Learned estimates of DFT results:

β-Al1.5In0.25Ga0.25O3/β-(Al0.375Ga0.625)2O3 heterostructure grown on β-Al1.25In0.25Ga0.5O3(001) by an ML model of a dielectric-dependent hybrid with spin–orbit coupling (remark: this method failed a lab check) → hole barrier from the first layer into the second -0.21 eV
K0.5Na0.5TaO3/Ba0.5Sr0.5Sn0.25Ti0.75O3 heterostructure grown on Ba0.5Sr0.5Sn0.25Ge0.75O3(001) by an ML model of a dielectric-dependent hybrid with spin–orbit coupling (remark: this method failed a lab check) → hole barrier from the first layer into the second -0.21 eV
LaAl0.25Lu0.75O3/YInO3 heterostructure grown on BiScO3(001) by an ML model of a dielectric-dependent hybrid with spin–orbit coupling (remark: this method failed a lab check) → hole barrier from the first layer into the second 0.31 eV
NaTa0.25Nb0.75O3/LaScO3 heterostructure grown on BaSn0.25Ti0.75O3(001) by an ML model of a dielectric-dependent hybrid with spin–orbit coupling (remark: this method failed a lab check) → hole barrier from the first layer into the second 0.16 eV
β-AlIn0.5Ga0.5O3/β-(Al0.75Ga0.25)2O3 heterostructure grown on β-Ga2O3(−201) by an ML model of a dielectric-dependent hybrid with spin–orbit coupling (remark: this method failed a lab check) → hole barrier from the first layer into the second 0.62 eV
KTaO3/AgTaO3 heterostructure grown on LaGaO3(001) by an ML model of a dielectric-dependent hybrid with spin–orbit coupling (remark: this method failed a lab check) → hole barrier from the first layer into the second -0.84 eV
Ba0.5Pb0.5SnO3/KTaO3 on BaTi0.5Ge0.5O3(001) by an ML model of a dielectric-dependent hybrid with spin–orbit coupling (remark: this method failed a lab check) → hole barrier from the first layer into the second 0.32 eV
LaGaO3/K0.5Ag0.5NbO3 heterostructure grown on SrSnO3(001) by an ML model of a dielectric-dependent hybrid with spin–orbit coupling (remark: this method failed a lab check) → hole barrier from the first layer into the second -0.39 eV
KTa0.75Nb0.25O3/La0.5Y0.5Sc0.75In0.25O3 heterostructure grown on PbSnO3(001) by an ML model of a dielectric-dependent hybrid with spin–orbit coupling (remark: this method failed a lab check) → hole barrier from the first layer into the second 0.22 eV
SrTiO3/YScO3 heterostructure grown on NaTaO3(001) by an ML model of a dielectric-dependent hybrid with spin–orbit coupling (remark: this method failed a lab check) → hole barrier from the first layer into the second 0.23 eV
β-AlGaO3/β-(Al0.75In0.25)2O3 heterostructure grown on β-Al0.25Ga1.75O3(001) by an ML model of a dielectric-dependent hybrid with spin–orbit coupling (remark: this method failed a lab check) → hole barrier from the first layer into the second 0.11 eV
K0.5Ag0.5NbO3/BaTiO3 heterostructure grown on KTaO3(001) by an ML model of a dielectric-dependent hybrid with spin–orbit coupling (remark: this method failed a lab check) → hole barrier from the first layer into the second 0.10 eV
Ba0.5Sr0.5HfO3/Ba0.5Sr0.5Zr0.75Sn0.25O3 on LaInO3(001) by an ML model of a dielectric-dependent hybrid with spin–orbit coupling (remark: this method failed a lab check) → hole barrier from the first layer into the second 0.05 eV
Ba0.5Sr0.5Ti0.5Ge0.5O3/Sr0.5Pb0.5SnO3 heterostructure grown on KTaO3(001) by an ML model of a dielectric-dependent hybrid with spin–orbit coupling (remark: this method failed a lab check) → hole barrier from the first layer into the second -0.33 eV
KTa0.5Sb0.5O3/KTa0.25Nb0.75O3 heterostructure grown on K0.5Na0.5NbO3(001) by an ML model of a dielectric-dependent hybrid with spin–orbit coupling (remark: this method failed a lab check) → hole barrier from the first layer into the second -0.49 eV
Y0.5Bi0.5ScO3/Ca0.5Pb0.5HfO3 heterostructure grown on PrScO3(001) by an ML model of a dielectric-dependent hybrid with spin–orbit coupling (remark: this method failed a lab check) → hole barrier from the first layer into the second -0.15 eV
PbTiO3/LaGa0.75Sc0.25O3 heterostructure grown on YInO3(001) by an ML model of a dielectric-dependent hybrid with spin–orbit coupling (remark: this method failed a lab check) → hole barrier from the first layer into the second 1.12 eV
KTaO3/K0.5Ag0.5Nb0.5Sb0.5O3 on SrTiO3(001) by an ML model of a dielectric-dependent hybrid with spin–orbit coupling (remark: this method failed a lab check) → hole barrier from the first layer into the second -0.32 eV
KNbO3/AgNbO3 heterostructure grown on LaAl0.25Sc0.75O3(001) by an ML model of a dielectric-dependent hybrid with spin–orbit coupling (remark: this method failed a lab check) → hole barrier from the first layer into the second -0.65 eV
β-(Al0.375Ga0.625)2O3/β-Al0.75In0.25GaO3 heterostructure grown on β-Al0.5Ga1.5O3(010) by an ML model of a dielectric-dependent hybrid with spin–orbit coupling (remark: this method failed a lab check) → hole barrier from the first layer into the second -0.01 eV
Ba0.5Ca0.5ZrO3/BiLuO3 heterostructure grown on KNbO3(001) by an ML model of a dielectric-dependent hybrid with spin–orbit coupling (remark: this method failed a lab check) → hole barrier from the first layer into the second -1.55 eV
Sr0.5Pb0.5Zr0.75Ti0.25O3/K0.5Na0.5Ta0.25Nb0.75O3 on SrHf0.5Ti0.5O3(001) by an ML model of a dielectric-dependent hybrid with spin–orbit coupling (remark: this method failed a lab check) → hole barrier from the first layer into the second 0.83 eV
La0.5Y0.5Al0.25Sc0.75O3/K0.5Ag0.5NbO3 heterostructure grown on KTaO3(001) by an ML model of a dielectric-dependent hybrid with spin–orbit coupling (remark: this method failed a lab check) → hole barrier from the first layer into the second -0.44 eV
PbHfO3/Ba0.5Pb0.5TiO3 on SrTiO3(001) by an ML model of a dielectric-dependent hybrid with spin–orbit coupling (remark: this method failed a lab check) → hole barrier from the first layer into the second -0.08 eV